{"compound": "rhombohedral FFe9Sc2", "space_group": "R-3m, rhombohedral", "method": "ML-r2SCAN meta-GGA", "plasma frequency [eV]": 2.97}
{"compound": "tetragonal AlAu3Zn2", "space_group": "P4/mmm, tetragonal", "method": "ML-r2SCAN meta-GGA", "plasma frequency [eV]": 8.34}